Approximate values: calculated results with some random noise added.

Going by approximate r²SCAN+rVV10 with HSE06 band edges, the CBO (Cu2CdSiTe4 − CaTe) for tetragonal Cu2CdSiTe4 (001) grown on cubic CaTe (100) should be about -0.91 eV.
Estimated CBO (HfO2 − ZnO) for HfO2 (001) (Pbca) grown on hexagonal ZnO (10-10) (approximate r²SCAN+rVV10 with HSE06 band edges): 1.56 eV.
The approximate r²SCAN+rVV10 with HSE06 band edges functional places the CBO (Ca3SnO − SiO2) for Pm-3m Ca3SnO(100) on I-42d SiO2(001) at about -0.32 eV.
Based on approximate r²SCAN+rVV10 with HSE06 band edges, the CBO (PbS − ZnFe2O4) for cubic PbS (100) grown on cubic ZnFe2O4 (100) is estimated at about -0.09 eV.
Modelling R-3m NaN3(01-12) on R-3 La4Ti3O12(10-14) with approximate r²SCAN+rVV10 with HSE06 band edges, one finds that the CBO (NaN3 − La4Ti3O12) is about 0.6 eV.
Checked the approximate r²SCAN+rVV10 with HSE06 band edges CBO (WO3 − NaI) for tetragonal WO3 (001) grown on NaCl-type NaI (100) and got -4.80 eV.
We report the approximate r²SCAN+rVV10 with HSE06 band edges CBO (MoO3 − MgSc2S4) for orthorhombic MoO3 (100) grown on spinel MgSc2S4 (100) as about 0.88 eV.
